Estimated by a model fitted to DFT

- hexagonal Cr2AlC (0001)/rhombohedral YOF (01-12): ML-r2SCAN+rVV10 (remark: this method failed a lab check: work of separation) work of separation 1.45 J/m²
- hexagonal WC (10-10)/face-centered cubic Pb (111): ML-r2SCAN+rVV10 work of separation 1.97 J/m²
- rhombohedral KNdTe2 (10-14)/cubic K2SnCl6 (110): ML-r2SCAN+rVV10 work of separation 0.34 J/m²
- NaCl-type GdSb (100)/tetragonal KAlF4 (001): ML-r2SCAN+rVV10 (remark: this method failed a lab check: work of separation) work of separation 0.43 J/m²
- cubic KBr (100)/orthorhombic Na2PtO2 (001): ML-r2SCAN+rVV10 work of separation 0.58 J/m²
- rhombohedral Bi (0001)/cubic HfN (100): ML-r2SCAN+rVV10 work of separation 0.96 J/m²
- P63/mmc MnSb(10-10) on I-42d CuGaTe2(110): ML-r2SCAN+rVV10 (remark: this method failed a lab check: work of separation) work of separation 1.04 J/m²
- CaCu5-type ThIr5 (10-10)/cubic BP (100): ML-r2SCAN+rVV10 (remark: this method failed a lab check: work of separation) work of separation 4.45 J/m²
- P63/mcm Zr5Si3(10-10) on I4/mmm Sr2ZnN2(001): ML-r2SCAN+rVV10 (remark: this method failed a lab check: work of separation) work of separation 2.38 J/m²
- cubic YB6 (111)/cubic CdF2 (111): ML-r2SCAN+rVV10 (remark: this method failed a lab check: work of separation) work of separation 1.1 J/m²
- cubic V3Sb (111)/cubic Ca (111): ML-r2SCAN+rVV10 work of separation 2.03 J/m²
- orthorhombic CaTiO3 (100)/orthorhombic Te2SO7 (010): ML-r2SCAN+rVV10 work of separation 0.24 J/m²